Estimated by a model fitted to DFT

Task: estimate the ML-r2SCAN+rVV10 result for a film of cubic V₃Ge(100) on cubic Pd(111).
Answer: interfacial work of separation 4.46 J/m²

Task: estimate the ML-r2SCAN+rVV10 result for P-3m1 TiSe2(0001) on Fm-3m Cs2SnCl6(111) (remark: this method failed a lab check: work of separation).
Answer: interfacial work of separation 0.26 J/m²